Machine-learning estimates.

When YIrAs in P63/mmc is calculated with ML-r2SCAN+rVV10, the enthalpy of formation is -1.1 eV/atom.